Pt4Ge5 (P21/m) / ML-r2SCAN, quasi-harmonic to first order / r2SCAN-calculated average linear thermal expansivity at T = 300 K 10.4 ×10⁻⁶ K⁻¹
triclinic Li3Ca3ZnGeP5 (No. 1) / ML-DFT-r2SCAN / average linear thermal expansivity at T = 300 K 16.3 ×10⁻⁶ K⁻¹
orthorhombic Ba8Hf3B4F40 (No. 33) / ML-r2SCAN, quasi-harmonic to first order / r2SCAN-calculated average linear thermal expansivity at T = 300 K 19.4 ×10⁻⁶ K⁻¹
Cd3MgSe4 (P-43m) / ML-r2SCAN+rVV10 / average linear thermal expansivity at T = 300 K 4.1 ×10⁻⁶ K⁻¹
rhombohedral BiMg2ScO6 (bismuth magnesium scandium oxide) (No. 146) / ML-DFT-r2SCAN / average linear thermal expansivity at T = 300 K 7.8 ×10⁻⁶ K⁻¹
Ca2Al2Ni2Ge7 (I4/mmm) / ML-r2SCAN, quasi-harmonic to first order / r2SCAN-calculated average linear thermal expansivity at T = 300 K 15.1 ×10⁻⁶ K⁻¹
tetragonal Sr4Sn3O10 (strontium tin oxide) (No. 139) / ML-DFT-r2SCAN / average linear thermal expansivity at T = 300 K 8.9 ×10⁻⁶ K⁻¹
cubic Ge4MgGa12 (No. 229) / ML-r2SCAN+rVV10, quasi-harmonic to first order / r2SCAN-calculated average linear thermal expansivity at T = 300 K 20.0 ×10⁻⁶ K⁻¹
cubic CuMnCr4S8 (copper manganese chromium sulfide) (No. 216) / ML-DFT-r2SCAN / average linear thermal expansivity at T = 300 K 7.8 ×10⁻⁶ K⁻¹
monoclinic CrSb4N9 (No. 13) / ML-r2SCAN, quasi-harmonic to first order / r2SCAN-calculated average linear thermal expansivity at T = 300 K 7.1 ×10⁻⁶ K⁻¹
cubic SrCaBe6Sb4N4 (No. 221) / ML-r2SCAN+rVV10, quasi-harmonic to first order / r2SCAN-calculated average linear thermal expansivity at T = 300 K 9.8 ×10⁻⁶ K⁻¹
tetragonal V5Ga4 intermetallic (No. 87) / ML-DFT-r2SCAN / average linear thermal expansivity at T = 300 K 11.9 ×10⁻⁶ K⁻¹
rhombohedral CuC2Se3 (No. 146) / ML-DFT-r2SCAN / average linear thermal expansivity at T = 300 K 18.4 ×10⁻⁶ K⁻¹
triclinic SrGe2SO8 (No. 2) / ML-DFT-r2SCAN / average linear thermal expansivity at T = 300 K 9.6 ×10⁻⁶ K⁻¹
InGeTe3 (P-3m1) / ML-r2SCAN+rVV10, quasi-harmonic to first order / r2SCAN-calculated average linear thermal expansivity at T = 300 K 12.4 ×10⁻⁶ K⁻¹
orthorhombic Hf2C7N2O15 (No. 60) / ML-r2SCAN, quasi-harmonic to first order / r2SCAN-calculated average linear thermal expansivity at T = 300 K 7.6 ×10⁻⁶ K⁻¹
monoclinic Y3Hf3AuN3 (yttrium hafnium gold nitride) (No. 10) / ML-DFT-r2SCAN / average linear thermal expansivity at T = 300 K 7.5 ×10⁻⁶ K⁻¹
orthorhombic Y3Sb2Te (No. 71) / ML-r2SCAN, quasi-harmonic to first order / r2SCAN-calculated average linear thermal expansivity at T = 300 K 10.9 ×10⁻⁶ K⁻¹
InAlSi2S6 (I4/mcm) / ML-r2SCAN, quasi-harmonic to first order / r2SCAN-calculated average linear thermal expansivity at T = 300 K 20.5 ×10⁻⁶ K⁻¹
tetragonal Hf5Co4In intermetallic (No. 123) / ML-DFT-r2SCAN / average linear thermal expansivity at T = 300 K 8.1 ×10⁻⁶ K⁻¹
orthorhombic Si2GeSe6 (No. 55) / ML-DFT-r2SCAN / average linear thermal expansivity at T = 300 K 15.0 ×10⁻⁶ K⁻¹
cubic Y3In5O12 (yttrium indium oxide) (No. 230) / ML-r2SCAN, quasi-harmonic to first order / r2SCAN-calculated average linear thermal expansivity at T = 300 K 9.4 ×10⁻⁶ K⁻¹
triclinic Y2Sn4S11 (yttrium tin sulfide) (No. 2) / ML-r2SCAN+rVV10, quasi-harmonic to first order / r2SCAN-calculated average linear thermal expansivity at T = 300 K 9.8 ×10⁻⁶ K⁻¹
rhombohedral Sr3ScRhO6 (strontium scandium rhodium oxide) (No. 167) / ML-DFT-r2SCAN / average linear thermal expansivity at T = 300 K 10.9 ×10⁻⁶ K⁻¹
monoclinic Mn3FeGe3 (manganese iron germanide) (No. 12) / ML-r2SCAN, quasi-harmonic to first order / r2SCAN-calculated average linear thermal expansivity at T = 300 K 16.8 ×10⁻⁶ K⁻¹
orthorhombic LaMgZn10 intermetallic (No. 47) / ML-r2SCAN, quasi-harmonic to first order / r2SCAN-calculated average linear thermal expansivity at T = 300 K 19.8 ×10⁻⁶ K⁻¹
ZnSnP2 (I-42d) / ML-DFT-r2SCAN / average linear thermal expansivity at T = 300 K 6.1 ×10⁻⁶ K⁻¹
orthorhombic Y3HfBi4 intermetallic (No. 65) / ML-r2SCAN, quasi-harmonic to first order / r2SCAN-calculated average linear thermal expansivity at T = 300 K 11.0 ×10⁻⁶ K⁻¹
rhombohedral Sr6Ge2N (No. 148) / ML-DFT-r2SCAN / average linear thermal expansivity at T = 300 K 15.2 ×10⁻⁶ K⁻¹
trigonal B2O (No. 164) / ML-DFT-r2SCAN / average linear thermal expansivity at T = 300 K 3.4 ×10⁻⁶ K⁻¹
hexagonal TiMoAs (titanium molybdenum arsenide) (No. 189) / ML-DFT-r2SCAN / average linear thermal expansivity at T = 300 K 7.9 ×10⁻⁶ K⁻¹
cubic CuIr2O4 (copper iridium oxide) (No. 227) / ML-DFT-r2SCAN / average linear thermal expansivity at T = 300 K 6.9 ×10⁻⁶ K⁻¹